| formula | theory | remark | electron barrier [eV] |
|---|---|---|---|
| 1L ZrNCl/Tl(0001) | ML-r2SCAN+rVV10 with HSE06 band edges | this method failed a lab check | 0.10 |
| monolayer SnSe2 on Au(110) | ML-r2SCAN+rVV10 with HSE06 band edges | this method failed a lab check | 0.03 |
| 1L MoSi$_{2}$N$_{4}$/Pt$_{3}$Sn(111) | ML-r2SCAN+rVV10 with HSE06 band edges | this method failed a lab check | 0.95 |
| monolayer SnSe on Pt(100) | ML-r2SCAN+rVV10 with HSE06 band edges | this method failed a lab check | 0.67 |